Estimates, from a fitted model

For hexagonal gadolinium iron carbide (Gd3Fe2C6) (No. 176), the room-temperature ML-estimated lattice constant c is 5.68 Å.

Input parameters for R-3 TiCo0.75Ni0.25O3: ML-estimated band gap = 2.05 electronvolts

Meanwhile, the ML-estimated coefficient of thermal conductivity of Si0.9Ge0.1O2 is 5.4 W/m·K.

This thesis concerns cubic Ga0.71In0.29As0.73Sb0.27 [No. 216], which has an ML-estimated fundamental gap of 0.69 electron volts.

GaClO exhibits an ML-estimated bulk modulus K of 31.9 GPa.

zinc manganese gallium selenide (Zn0.7Mn0.3Ga2Se4) is described by an ML-estimated fundamental gap of 2.40 electron volts.

The room-temperature ML-estimated thermal conductivity k of K3AsS4 is 0.76 W m⁻¹ K⁻¹.

It is known that Na3TaO4 has an ML-estimated band gap of 4.27 eV.